Provenance: each value below was estimated by a machine-learned model emulating the named method, and none was calculated or measured. Some random noise has been added.

The entry for the 1NN complex of Ru occupying one B site with Ru substituting for B in BN (F-43m) records the ML-estimated HSE06 defect binding energy (pair and separate parts all uncharged, positive means bound) as about 0.7 eV.
ML-estimated HSE06 binding energy (neutral pair relative to its separate neutral parts, positive if bound) for Ru at a site normally held by Zn and an extra N atom between lattice sites side by side in zinc-blende ZnSe: about 3.50 eV.
The value we adopt for the ML-estimated HSE06 pair dissociation energy (energy needed to split the neutral pair into isolated neutral defects) of substitutional Te on the As site immediately neighbouring substitutional Au on the Ga site in GaAs is 2.0 eV.
With the ML-estimated HSE06 functional, the neutral-pair binding energy for an extra Nb atom between lattice sites and a single vanadium interstitial in adjacent positions in the θ-Al2O3 lattice works out to 1.9 eV.
Going by ML-estimated HSE06, the pair stabilization energy (energy saved by combining two neutral defects into a neutral complex) for a single Ru atom replacing Al adjacent to substitutional S on the O site in α-Al2O3 should be 1.31 eV.
ML-estimated HSE06 | the first-neighbour pair formed by the Sb-on-O substitution and an interstitial W atom in CeO2 (Fm-3m) | binding energy (neutral pair relative to its separate neutral parts, positive if bound) | 1.4 eV
The ML-estimated HSE06 result for the pair binding energy (neutral charge states, negative if unbound) of a pair of adjacent defects in GaSb (F-43m) comprising the F interstitial and Mo at a site normally held by Ga is 1.70 eV.
At the ML-estimated HSE06 level, the defect-pair binding energy for hafnon, HfSiO4 containing a single Co interstitial and an extra Mn atom between lattice sites as nearest neighbours (remark: all defects neutral) is 0.7 eV.
Next is Mn substituting for W paired with the W vacancy at nearest-neighbour distance in WSe2 (P63/mmc), where ML-estimated HSE06 puts the pair binding energy (neutral charge states, negative if unbound) at about 0.3 eV.
In ML-estimated HSE06, the complex binding energy (sum of the two neutral formation energies minus that of the neutral pair) associated with substitutional S on the O site next to a single O vacancy in rutile TiO2 is 0.3 eV.
In this work, the neutral-pair binding energy for a pair of adjacent defects in cuprite Cu2O comprising a single Re atom replacing Cu and Nb substituting for Cu at the ML-estimated HSE06 level is 3.31 eV.
For the N-on-O substitution in the first coordination shell of one Cu atom in an interstitial position in wurtzite ZnO, the pair binding strength (energy by which the neutral pair lies below its separate neutral constituents) expected from ML-estimated HSE06 is 2.1 eV.
Checked the ML-estimated HSE06 binding energy (cost of moving the two defects far apart, all species neutral) for a pair of adjacent defects in ZrSiO4 (I41/amd) comprising the Li_i defect and the Co_Si substitutional defect and got 5.7 eV.
Within the ML-estimated HSE06 approximation, the pairing energy (isolated neutral defects minus neutral pair, positive if bound) for the V_O defect as a nearest neighbour of Cl at a site normally held by O in GeO2 (P3121) takes the value 1.0 eV.
Result for Pd at an interstitial site as a nearest neighbour of the O interstitial in ZnS (F-43m), ML-estimated HSE06 level, neutral-pair binding energy: about 2.82 eV.
The short answer is that the ML-estimated HSE06 binding energy (separated minus paired, all defects neutral) for a single Bi atom replacing C adjacent to interstitial Co in C is 1.8 eV.
